{"formula": "TlU(PO₄)₂", "sg": "P3̄m1", "xc": "ML-r2SCAN+U and HSE06", "static dielectric constant ε0": 11.9}
{"formula": "Ba₆PbNb₄O₁₈", "sg": "R3̄m", "case": "point defect Nb_Pb, in the growth limit that most favours this defect", "xc": "ML-r2SCAN with HSE06 band edges", "remark": "further charges may be stable", "energy of defect formation with the Fermi level at the gap centre [eV]": -0.14}
{"formula": "Pb5Ti5O14", "sg": "P1", "case": "Cl on O's site", "xc": "ML-HSE06", "remark": "further charges may be stable", "E(1+/0) - E_VBM [eV]": 0.75}
{"formula": "BiCrSnO₆", "sg": "Pbcm", "case": "evaluated at temperature T = 300 K", "xc": "ML-r2SCAN+U", "phonon thermal conductivity of the isotopically pure crystal [W/m-K]": 12.6}
{"formula": "ScSbO₄", "sg": "C2/c", "xc": "ML-HSE06", "electronic contribution to the dielectric constant": 4.11}
{"formula": "SiGe (Ge content 12.5%)/SiGe (Ge content 6.25%) heterojunction, strained to Ge (110)", "xc": "ML-HSE06 + spin-orbit coupling", "remark": "this method failed a lab check", "CBM of Si₀.₉₃₇₅Ge₀.₀₆₂₅ relative to Si₀.₈₇₅Ge₀.₁₂₅ [eV]": -0.03}
{"formula": "Tl₂Te", "sg": "P6₃/mmc", "xc": "ML-r2SCAN", "predicted band gap Eg [eV]": 0.05}
{"formula": "tantalum (110)/Mo-terminated trimolybdenum silicide (001) interface", "xc": "ML-r2SCAN+rVV10", "remark": "this method failed a lab check", "interfacial work of separation [J/m2]": 4.63}
{"formula": "amorphous GaS₁.₂₉N₀.₁₄/1L tungsten disulfide gate stack", "xc": "ML-r2SCAN with hybrid band edges", "remark": "a learned potential made the glass; this method failed a lab check", "CBM of Ga₁S₁.₂₉N₀.₁₄ relative to WS₂ [eV]": 0.83}
{"formula": "Fm-3m ScAs(100) on R-3m CuAlO2(01-12)", "xc": "ML-r2SCAN+rVV10", "remark": "this method failed a lab check", "interfacial work of separation [J/m2]": 0.81}
{"formula": "Li₂PdF₅", "sg": "P3", "xc": "ML-HSE06", "electronic contribution to the dielectric constant": 2.74}
{"formula": "(101̄1)-oriented FeCl₂ surface", "sg": "P3̄m1", "xc": "ML-r2SCAN+U+rVV10", "E_surf [J/m2]": 0.32}
{"formula": "GaAsP (P content 25%)/In₀.₀₆₂₅Al₀.₃₁₂₅Ga₀.₆₂₅P heterojunction, strained to GaP (001)", "xc": "ML-HSE06 + spin-orbit coupling", "remark": "this method failed a lab check", "CBM of In₀.₀₆₂₅Al₀.₃₁₂₅Ga₀.₆₂₅P relative to GaAs₀.₇₅P₀.₂₅ [eV]": -0.18}
{"formula": "Na2Sr4O5", "sg": "P-3m1", "xc": "ML-r2SCAN+rVV10", "B0 [GPa]": 80}
{"formula": "KNa₂BO₃", "sg": "Pmmn", "case": "point defect Hᵢ, in the growth limit that most favours this defect", "xc": "ML-r2SCAN with HSE06 band edges", "remark": "further charges may be stable", "energy of defect formation with the Fermi level at the gap centre [eV]": 1.53}
{"formula": "SrEu(CN₂)Br₂", "sg": "Pccm", "xc": "ML-r2SCAN", "remark": "without LO-TO splitting", "highest Γ-point phonon frequency [cm-1]": 2059}
{"formula": "BiCu3S3", "sg": "P212121", "case": "neutral Bi vacancy, Bi-rich", "xc": "ML-r2SCAN+rVV10", "energy of formation [eV]": 1.61}
{"formula": "Cr₃Pb in contact with amorphous zirconia, with 4.5 interfacial O atoms per nm²", "xc": "ML-r2SCAN", "remark": "a learned potential made the glass; this method failed a lab check", "gate electrode EWF [eV]": 4.40}
{"formula": "Cs₂BaAl₂S₁₁", "sg": "P2₁/m", "xc": "ML-r2SCAN+rVV10", "remark": "without LO-TO splitting", "highest Γ-point phonon frequency [cm-1]": 558}
{"formula": "amorphous silicon titanium oxide (Si₀.₆₉Ti₀.₃₁O₂)", "xc": "ML-r2SCAN", "remark": "a learned potential made the glass", "form. energy [eV atom⁻¹]": -2.94}
{"formula": "HfAlSe₆", "sg": "P4/mmm", "xc": "ML-r2SCAN", "plasma frequency [eV]": 3.70}
{"formula": "osmium (0001)/1L arsenene contact", "xc": "ML-r2SCAN+rVV10 with HSE06 band edges", "remark": "this method failed a lab check", "Schottky barrier Φn [eV]": 0.86}
{"formula": "Sr₂Bi₆O₁₁", "sg": "P1", "xc": "ML-r2SCAN", "B0 [GPa]": 34.0}
{"formula": "solid solution of barium in tantalum at a temperature of 400 K", "xc": "ML-r2SCAN", "free energy of solute segregation to grain boundaries [eV]": -1.71}